Values estimated by a neural network for possibly hypothetical materials (not calculations).

Q: What does ML-r2SCAN give for Sc2HfCuGe2Zn3 in P4/nmm, No. 129?
A: The ΔEf is -0.5 eV per atom.

Q: What does an ML model of the study of adsorption in HSE06+D4 (starting from r2SCAN's structures) give for the (001) Ta4C3N surface in I4/mmm, No. 139?
A: The E_ads(H) from HSE06+D4 is -0.1 eV.

Q: What does ML-r2SCAN+rVV10 give for non-crystalline Hf26.3Ge7O66.7 (remark: a learned potential made the glass)?
A: The formation energy relative to the pure elements is -3.3 eV per atom.

Q: What does ML-r2SCAN+rVV10 give for a Bi (0001)/CaO (001) stack (remark: this method failed a lab check)?
A: The W_sep is 0.3 J/m2.

Q: What does ML-r2SCAN+rVV10 with HSE06 band edges give for Im-3m Nb(110) on Fm-3m SrTe(100) (remark: this method failed a lab check)?
A: The n-type SBH is 0.2 eV.

Q: What does ML-r2SCAN give for the (11-1) CoBF5 surface in P21, No. 4?
A: The ionisation energy is 7.2 eV.

Task: estimate the ML model of a dielectric-dependent hybrid with spin–orbit coupling result for the interface of K0.5Na0.5SbO3 with Ca0.5Pb0.5Zr0.5Hf0.5O3, coherently strained to (001)-oriented Ba0.5Ca0.5Zr0.75Ti0.25O3 (remark: this method failed a lab check).
Answer: valence band step from Ca0.5Pb0.5Zr0.5Hf0.5O3 to K0.5Na0.5SbO3 -1.4 eV

Task: estimate the ML-r2SCAN+rVV10 result for NbRbOBr4 in C2/m, No. 12.
Answer: hole effective mass mh* 1.9 m_e

Task: estimate the ML-r2SCAN result for the interface between crystalline Nb3Re and ZrO2 (remark: a learned potential made the glass).
Answer: unrelaxed W_sep 3.5 J/m2

Q: What does ML-r2SCAN give for PdMoTi2 in Fm-3m, No. 225?
A: The ΔEf is -0.4 eV per atom.

Task: estimate the ML-r2SCAN result for SiGe3H2C4O in P-1, No. 2.
Answer: hole effective mass mh* 1.4 m_e

Task: estimate the ML-r2SCAN with HSE06 band edges result for V_N in MgPNS2 in I41cd, No. 110 (remark: further charges may be stable).
Answer: (+1/0) charge transition level above the VBM 1.9 eV

Q: What does ML-r2SCAN give for the (31-3) PtTb2Ge2 surface in C2/m, No. 12?
A: The work function φ is 3.7 eV.

Task: estimate the ML-r2SCAN result for Ti4ScLa4N10 in I4/mmm, No. 139.
Answer: bulk modulus 170 GPa

Task: estimate the ML-r2SCAN result for Th5Te6Se9 in P-1, No. 2 (temperature: 300).
Answer: κL (avg., isotopically pure, 300 K, r2SCAN-BTE) 1.2 W m-1 K-1

Q: What does ML-r2SCAN give for (P,La)Ox-inserted amorphous SiO2/HfO2 (inserted cations: 75% P, 25% La) (remark: a learned potential made the glass; this method failed a lab check; the HfO2 is largely crystalline)?
A: The gate threshold voltage shift is -0.54 V.